Learned estimates of DFT results for known or invented materials (not calculations):

[ML-r2SCAN meta-GGA] CaLa3Zn2 in P4/mmm, tetragonal: plasma energy = 2.70 eV
[ML-r2SCAN+rVV10 with HSE06 band edges] As2O3 (arsenic trioxide) in P-1, triclinic, As_{O}, in the growth that favours it most (remark: further charges may be stable): formation energy (E_F = E_g/2) = 2.28 eV